1. tetragonal Na7Zr5Ir4Pt2 [I-42d], (102) face: ML-r²SCAN+rVV10 work function 2.92 eV
2. tetragonal Sc2GeTiO2 [P-4m2], (001) face: ML-r2SCAN meta-GGA work function 2.40 eV
3. tetragonal WZn3 [I4/mmm], (112) face: ML-r2SCAN meta-GGA work function 4.65 eV
4. tetragonal LaY4Tl2SnBi4 [I-4m2], (001) face: ML-r²SCAN+rVV10 work function 4.05 eV